{"compound": "Cs3AlF6", "space_group": "P21/c", "method": "ML-GW (G0W0 from r2SCAN)", "estimated band gap [eV]": 10.71}
{"compound": "Ni2GeMoRe2O14", "space_group": "P-1", "method": "ML-r2SCAN+U", "estimated band gap [eV]": 2.94}
{"compound": "Au(111) on LaGaO3(100) (orthorhombic perovskite structure)", "method": "ML-r2SCAN+rVV10 with HSE06 band edges", "electron barrier [eV]": 2.56}
{"compound": "face-centered cubic Ag(111) on top of InSe(0001) (P63/mmc)", "method": "ML-r2SCAN+rVV10 with HSE06 band edges", "remark": "this method failed a lab check", "electron barrier [eV]": -0.29}
{"compound": "Bi2ZnSr", "space_group": "I4/mmm, No. 139", "method": "ML-r2SCAN+rVV10", "bulk modulus [GPa]": 39.2}
{"compound": "a-Ga3Mg16Se81", "method": "ML-r2SCAN+rVV10", "remark": "a learned potential made the glass", "formation energy [eV/atom]": -0.28}
{"compound": "Ni3Ge contact on β-Ga2O3(-201)", "method": "ML-r2SCAN with HSE06 band edges", "remark": "this method failed a lab check", "electron barrier [eV]": 0.65}
{"compound": "Ba3SiS5", "space_group": "Pnma, No. 62", "system": "Si-site Ir", "method": "an ML model of the study of a defect (r2SCAN+rVV10, against HSE06's band edges, with one trapped carrier's self-interaction removed)", "remark": "further charges may be stable", "defect's formation energy in mid-gap, under the growth that favours it [eV]": 1.17}
{"compound": "MoTa7PdLa7O32", "space_group": "P1, No. 1", "method": "ML-r2SCAN+D4", "estimated band gap [eV]": 1.21}
{"compound": "Pt6Ga9In13La6", "space_group": "Cmmm, No. 65", "method": "ML-r2SCAN meta-GGA", "plasma frequency [eV]": 3.02}
{"compound": "Sc2InN3", "space_group": "Cc, No. 9", "system": "at T = 300 K", "method": "ML-r2SCAN meta-GGA", "isotopically pure lattice thermal conductivity [W/(m K)]": 25.5}
{"compound": "ScBiCaN5", "space_group": "C2/c, No. 15", "method": "ML-r2SCAN meta-GGA", "estimated band gap [eV]": 0.00}
{"compound": "PdRb2LiF5", "space_group": "P4/mbm, No. 127", "method": "ML-HSE06 hybrid DFT", "estimated band gap [eV]": 4.42}
{"compound": "CuDyBaTe3", "space_group": "Cmcm, No. 63", "method": "ML-r2SCAN+rVV10", "shear modulus [GPa]": 21.4}
{"compound": "V2LiO2F7", "space_group": "Fmmm, No. 69", "method": "ML-r2SCAN meta-GGA", "remark": "without LO-TO splitting", "highest zone-center phonon frequency [cm⁻¹]": 1096}
{"compound": "a-Al0.82Hf0.18OxNy (N/(N+O) = 0.05)", "method": "ML-r2SCAN meta-GGA", "remark": "a learned potential made the glass", "static dielectric constant": 10.6}
{"compound": "Fe(100)/1L-WSSe (Se side down) contact", "method": "ML-r2SCAN+rVV10 with HSE06 band edges", "remark": "this method failed a lab check", "electron barrier [eV]": 0.63}
{"compound": "Rh(111) on ZnO(11−20) (wurtzite structure)", "method": "ML-r2SCAN+rVV10", "remark": "this method failed a lab check", "work of separation [J/m²]": 1.70}
{"compound": "crystalline WAlC2 on amorphous Al2O3", "method": "ML-r2SCAN meta-GGA", "remark": "a learned potential made the glass", "unrelaxed work of separation [J/m²]": 1.53}
{"compound": "face-centered cubic Ag(100) on top of orthorhombic InS(100)", "method": "ML-r2SCAN+rVV10 with HSE06 band edges", "remark": "this method failed a lab check", "electron barrier [eV]": 0.04}
{"compound": "Ag2EuSiS4(013) surface", "space_group": "I222, No. 23", "system": "from the bulk band edges", "method": "ML-r2SCAN meta-GGA", "ionization potential [eV]": 4.14}
{"compound": "amorphous Zr52W48 oxide", "method": "ML-r2SCAN+rVV10", "remark": "a learned potential made the glass", "formation energy [eV/atom]": -2.88}
{"compound": "PbLaSbCrO6", "space_group": "Pc, No. 7", "method": "ML-r2SCAN+U and HSE06", "electronic permittivity": 5.04}
{"compound": "V2Ga5 on AlN(10-10)", "method": "ML-r2SCAN with HSE06 band edges", "remark": "this method failed a lab check", "electron barrier [eV]": 2.46}
{"compound": "a-S10Sn7Te83", "method": "ML-r2SCAN+rVV10", "remark": "a learned potential made the glass", "formation energy [eV/atom]": 0.07}
{"compound": "Bi3ZnBa(11-20) surface", "space_group": "P-3m1, No. 164", "method": "ML-RPBE", "adsorption energy of N by RPBE [eV]": 1.24}
{"compound": "Zr2Sb", "space_group": "I4/mmm, No. 139", "method": "ML-r2SCAN meta-GGA", "resistivity at 300 K [μΩ cm]": 39.0}
{"compound": "Os(0001) on Ta3N5(011) (pseudobrookite structure)", "method": "ML-r2SCAN+rVV10 with HSE06 band edges", "electron barrier [eV]": 0.41}
{"compound": "monolayer ZrS3 on Ag(100)", "method": "ML-r2SCAN+rVV10", "unrelaxed work of separation [J/m²]": 0.77}
{"compound": "CdCu2SiTe2S2", "space_group": "Fmm2, No. 42", "system": "Te-site I, in the growth regime where the defect forms most readily", "method": "ML-r2SCAN with HSE06 band edges", "remark": "further charges may be stable", "formation energy with Fermi level in mid gap [eV]": 1.14}
{"compound": "Co2MgY2P2S10", "space_group": "P-1, No. 2", "method": "ML-r2SCAN and r2SCAN+rVV10", "static dielectric constant": 11.3}
{"compound": "Cs5SbO5", "space_group": "Pna21", "method": "ML-r2SCAN meta-GGA", "mean electron effective mass [electron masses]": 0.47}